Properties predicted by machine learning for real and hypothetical materials:

compound	space group	system	method	remark	result
Co with P in solid solution (600 K)	-	-	ML-DFT (r2SCAN)	-	free energy of segregation to grain boundaries -0.87 eV
ZrZn13	Fm-3c	-	ML-DFT (r2SCAN)	-	plasma frequency 3.53 eV
TaPd$_{2}$Se$_{3}$	P2$_{1}$/m	-	ML-DFT (r2SCAN)	without LO-TO splitting	highest zone-center phonon frequency 263 cm-1
Lu$_{2}$MgS$_{4}$	Fd-3m	interstitial H atom	an ML model of the study of a defect (r²SCAN+rVV10, against HSE06's band edges)	further charges may be stable	defect's formation energy in mid-gap, under the growth that favours it 1.49 eV
Mn3Al2	P42/mnm	-	ML-DFT (r2SCAN)	-	shear modulus 66 GPa
Cr(110) deposited on Si-ended RuSi(111)	-	-	ML-r²SCAN+rVV10	this method failed a lab check	work of separation 3.82 J/m²
UY3Tl3S8	R-3m	-	ML-r²SCAN+rVV10	-	mean electron effective mass 4.5 m_e
CsRh3O6	P63/m	(11-20) surface	ML-RPBE	-	adsorption energy of C by RPBE 2.72 eV
CsNaZnI4	P21/m	-	ML-r²SCAN+rVV10	-	formation energy -1.23 eV/atom
C$_{2}$H$_{8}$Br$_{2}$N$_{2}$Zn	Ima2	-	ML-r²SCAN+rVV10	-	estimated band gap 4.79 eV
Pt(001) on La2SiO5(100) (X1 oxyorthosilicate structure)	-	-	ML-r²SCAN+rVV10	this method failed a lab check	work of separation 1.31 J/m²
Al	P63/mmc	dilute Ag solute	ML-r²SCAN+rVV10	-	heat of solution from its element 0.31 eV